Crystal; Symmetry; Method; Optical absorption per unit volume of a small spherical particle in water between 400 and 700 nm [μm²/μm³]
VCo4Ga; F-43m; ML-DFT (r2SCAN); 11.1